Surrogate-model predictions

ML-estimated DFT-HSE06 gives the Cuᵢ-Te(S) complex in 2H-molybdenum(IV) sulfide (P6₃/mmc) a binding energy (positive if they attract) (Te_S(0) + Cu_i(0) → Te_S–Cu_i(0)) of 0.04 eV.
ML-estimated DFT-HSE06 predicts that In on Hf's site next to interstitial Co in monoclinic HfO2 (P21/c) has a binding energy (positive if they attract) (between neutral defects) of 4 eV.
ML-DFT-HSE06 gives the Niᵢ-Si(Al) complex in alpha-aluminium oxide a binding energy (positive if they attract) (between neutral defects) of 1.39 eV.
surrogate DFT-HSE06 gives interstitial vanadium complexed with a Mg-site vacancy in cubic magnesia (Fm3̄m) a binding energy (positive if they attract) (v_Mg(-2) + vanadium_i(+1) → v_Mg–vanadium_i(-1)) of 2.17 eV.
ML-predicted DFT-HSE06 predicts that the V(Si)-Ba(C) complex in 3C-silicon carbide has a binding energy (positive if they attract) (between neutral defects) of 5.55 eV.
ML-DFT-HSE06 gives Ge on Si's site next to interstitial Fe in β-Si3N4 (P63/m) a binding energy (positive if they attract) (Ge_Si(0) + Fe_i(-1) → Ge_Si–Fe_i(-1)) of 1.53 eV.
estimated DFT-HSE06 gives Sc on Ga's site next to Zr on Ga's site in wurtzite GaN (P63mc) a binding energy (positive if they attract) (between neutral defects) of 0.09 eV.
ML-estimated DFT-HSE06 predicts that B on La's site next to Ni on La's site in rhombohedral LaAlO3 (R-3c) has a binding energy (positive if they attract) (B_La(0) + Ni_La(0) → B_La–Ni_La(0)) of 0.69 eV.